Properties predicted by machine learning for possibly hypothetical materials (not first-principles results).

1. PbTi3Ru2(PO4)6 (space group P1): ML-r2SCAN+U estimated Eg (with SOC) 0.84 eV